crystal & symmetry & functional & estimated E_g (direct) [eV] \\
\hline
monoclinic KCaGeO₃(OH) & P2₁ & ML-HSE06 hybrid DFT & 5.60 \\
monoclinic BiCoMn₂O₆ & P2/c & ML-HSE06 hybrid DFT & 1.95 \\